Output of a DFT surrogate for real and hypothetical materials (not simulated directly).

| Compound | Method | Interlayer distance at the interface [Å] |
|---|---|---|
| Zn(0001) on wurtzite-structured ZnO(10$\bar{1}$0) | ML-r2SCAN+rVV10 | 2.22 |